## a-Y0.8In0.2O1.29N0.14 deposited on 4H-SiC
ML-r²SCAN with hybrid band edges results
remark: a learned potential made the glass; this method failed a lab check
conduction band offset (Y0.8In0.2O1.29N0.14 relative to 4H-SiC): -0.78 eV

## monoclinic Ba4In2O2S5 (P2/m), neutral missing S atom, S-rich conditions
ML-r²SCAN results
E_f: 2.42 eV